Estimated by a model fitted to DFT

1. Cr₃C₂(001) (Pnma)/CuScO₂(11-20) (P6₃/mmc) interface: surrogate r2SCAN+rVV10 (remark: this method failed a lab check: work of separation) work of interfacial separation 2 J/m2
2. NbAs₂(20-1) (C2/m)/SrZnF₄(101) (I4₁/a) interface: surrogate r2SCAN+rVV10 (remark: this method failed a lab check: work of separation) work of interfacial separation 0.9 J/m2
3. PdAs₂(100) (Pa-3)/Ag₂F(10-10) (P-3m1) interface: surrogate r2SCAN+rVV10 work of interfacial separation 1.2 J/m2
4. V₆Si₅(011) (Ibam)/Ta₃S₂(010) (Aem2) interface: surrogate r2SCAN+rVV10 work of interfacial separation 1.4 J/m2
5. NdB₃O₆(10-1) (C2/c)/SrZrO₃(010) (Pnma) interface: surrogate r2SCAN+rVV10 work of interfacial separation 1.3 J/m2
6. Ge(110) (Fd-3m)/MnF₂(100) (P4₂/mnm) interface: surrogate r2SCAN+rVV10 work of interfacial separation 0.7 J/m2
7. Au(111) (Fm-3m)/Nb₅Ge₃(101) (I4/mcm) interface: surrogate r2SCAN+rVV10 work of interfacial separation 3 J/m2
8. Ti₂GaN(0001) (P6₃/mmc)/TlInS₂(0001) (P6₃/mmc) interface: surrogate r2SCAN+rVV10 (remark: this method failed a lab check: work of separation) work of interfacial separation 1 J/m2
9. P21/m ZrTe3(001) on P63/mmc CaIn2P2(10-10): surrogate r2SCAN+rVV10 (remark: this method failed a lab check: work of separation) work of interfacial separation 0.5 J/m2
10. Pt₂Ge(11-21) (P-62m)/YbPd(111) (Pm-3m) interface: surrogate r2SCAN+rVV10 work of interfacial separation 2.9 J/m2
11. I4/mcm CuAl2(110) on Pm-3m ThRh3(100): surrogate r2SCAN+rVV10 work of interfacial separation 5.9 J/m2
12. CuZn(110) bonded to MoO₂(100): surrogate r2SCAN+rVV10 (remark: this method has passed no lab check, and failed one on pairs that react) work of separation (WoS) 1.4 J/m2
13. InGaP₂(112) (P-4m2) [zincblende (110)]/BaMgF₄(010) (Cmc2₁) interface: surrogate r2SCAN+rVV10 work of interfacial separation 0.7 J/m2
14. Pnma IrSi(101) on Pnma PtGe(101): surrogate r2SCAN+rVV10 work of interfacial separation 2.8 J/m2
15. P63mc ZnS(0001)B on Pmn21 Cu2HgSiS4(010): surrogate r2SCAN+rVV10 work of interfacial separation 0.4 J/m2
16. SiC₂N₄(100) (Pn-3m)/RuSi(100) (P2₁3) interface: surrogate r2SCAN+rVV10 work of interfacial separation 1.5 J/m2